A fitted model's guesses for known or invented materials (not first-principles results).

monoclinic BaBO(AsO4) (C2/m, no. 12)
functional: ML-r²SCAN+SOC
conduction spin splitting coefficient α: 0.0000 eV Å

monoclinic Li3Na2TlI6 (C2/m, no. 12)
functional: ML-r²SCAN+SOC
conduction spin splitting coefficient α: 0.0000 eV Å

triclinic CuSi12H13I4N6 (P-1, no. 2)
functional: ML-r²SCAN+SOC
conduction spin splitting coefficient α: 0.0000 eV Å

Rb2TiTe3O12 (R-3m)
functional: ML-r²SCAN+SOC
conduction spin splitting coefficient α: 0.0000 eV Å

monoclinic K3Na2Ga3Ag2Se8 (C2/m, no. 12)
functional: ML-r²SCAN+SOC
conduction spin splitting coefficient α: 0.0000 eV Å

BaAsSe3 (P21/c)
functional: ML-r²SCAN+SOC
conduction spin splitting coefficient α: 0.0000 eV Å

Rb3BiSb2O6 (P-3m1)
functional: ML-r²SCAN+SOC
conduction spin splitting coefficient α: 0.0000 eV Å

orthorhombic TaNbN2O2 (Fmm2, no. 42)
functional: ML-r²SCAN+SOC
conduction spin splitting coefficient α: 0.1314 eV Å

monoclinic Y2NiHgSe3S2 (Cm, no. 8)
functional: ML-r²SCAN+SOC
conduction spin splitting coefficient α: 0.1425 eV Å

tetragonal Rb2Cs2OI2 (I4/mmm, no. 139)
functional: ML-r²SCAN+SOC
conduction spin splitting coefficient α: 0.0000 eV Å

trigonal Rb3InN12O12F18 (P-3, no. 147)
functional: ML-r²SCAN+SOC
conduction spin splitting coefficient α: 0.0000 eV Å

trigonal Ca2GeCl6 (P-31m, no. 162)
functional: ML-r²SCAN+SOC
conduction spin splitting coefficient α: 0.0000 eV Å

triclinic BaRb2SnTeSe3 (P1, no. 1)
functional: ML-r²SCAN+SOC
conduction spin splitting coefficient α: 0.1048 eV Å

rhombohedral Cs2GaSn2As2Se7 (R3m, no. 160)
functional: ML-r²SCAN+SOC
conduction spin splitting coefficient α: 0.1327 eV Å

Tl2BrF3 (C2/m)
functional: ML-r²SCAN+SOC
conduction spin splitting coefficient α: 0.0000 eV Å

orthorhombic K2Rb2CdHgCl8 (Pnma, no. 62)
functional: ML-r²SCAN+SOC
conduction spin splitting coefficient α: 0.0000 eV Å

trigonal LiGaZrF6 (P-31c, no. 163)
functional: ML-r²SCAN+SOC
conduction spin splitting coefficient α: 0.0000 eV Å

K2SrV2O7 (P-1)
functional: ML-r²SCAN+SOC
conduction spin splitting coefficient α: 0.0000 eV Å

monoclinic Cs3LuBe9P8 (Cc, no. 9)
functional: ML-r²SCAN+SOC
conduction spin splitting coefficient α: 0.0723 eV Å

orthorhombic Ac2La4Yb3LuB2O18 (Pmn2_1, no. 31)
functional: ML-r²SCAN+SOC
conduction spin splitting coefficient α: 0.0901 eV Å

monoclinic Cs2K3Na3As4O10 (Cm, no. 8)
functional: ML-r²SCAN+SOC
conduction spin splitting coefficient α: 0.0843 eV Å

orthorhombic Ba2SnS4 (Ama2, no. 40)
functional: ML-r²SCAN+SOC
conduction spin splitting coefficient α: 0.0732 eV Å

rhombohedral SrZnS2 (R3m, no. 160)
functional: ML-r²SCAN+SOC
conduction spin splitting coefficient α: 0.0736 eV Å

CaPbO3 (C2/m)
functional: ML-r²SCAN+SOC
conduction spin splitting coefficient α: 0.0000 eV Å

trigonal K3ScV2O8 (P-3m1, no. 164)
functional: ML-r²SCAN+SOC
conduction spin splitting coefficient α: 0.0000 eV Å

orthorhombic FC(NF2)2SnBr3 (Amm2, no. 38)
functional: ML-r²SCAN+SOC
conduction spin splitting coefficient α: 0.1022 eV Å

rhombohedral RbSn2Ge2Br2F7 (R-3, no. 148)
functional: ML-r²SCAN+SOC
conduction spin splitting coefficient α: 0.0000 eV Å

orthorhombic Ba5LaGeB6S16 (Cmc2_1, no. 36)
functional: ML-r²SCAN+SOC
conduction spin splitting coefficient α: 0.0792 eV Å

tetragonal Ho2Sn2O5Se2 (I4/mmm, no. 139)
functional: ML-r²SCAN+SOC
conduction spin splitting coefficient α: 0.0000 eV Å

NaNb2O4(PO4) (I-4)
functional: ML-r²SCAN+SOC
conduction spin splitting coefficient α: 0.0622 eV Å

Ca3Ge3O8(OH)2 (P-1)
functional: ML-r²SCAN+SOC
conduction spin splitting coefficient α: 0.0000 eV Å

orthorhombic FeBiSn2O7 (Imma, no. 74)
functional: ML-r²SCAN+SOC
conduction spin splitting coefficient α: 0.0000 eV Å